Estimates, from a fitted model

compound | ML-estimated electrical resistivity ρ [microhm-centimetres]
Ni$_{0.94}$Pd$_{0.06}$ 5.2
YGa$_{4}$Ni 28
NdNi2Ge2C 57
HfTeP 100
FeSb 260
η-Zr$_{4}$Cu$_{2}$O 150
EuCoTe$_{2}$Pd$_{2}$Se$_{4}$ 260
Pt0.6Ni0.4 10
Bi$_{2}$Ca$_{3}$ 290
BAu$_{3}$ 27
Tm$_{2}$Ge$_{6}$O 77
NdP$_{2}$Rh$_{2}$ 63